1. 1L TiS3 in contact with Ir(110): ML-r2SCAN+rVV10 with HSE06 band edges (remark: this method failed a lab check) Schottky barrier height for electrons 0.2 eV